Calculated results with some random noise added

Q: What does approximate HSE06 give for a single Sc atom replacing Hf and the Ta-on-Hf substitution side by side in baddeleyite-type HfO2?
A: The complex binding energy, Sc_Hf(-1) + Ta_Hf(-1) → Sc_Hf–Ta_Hf(-2) is -0.12 eV.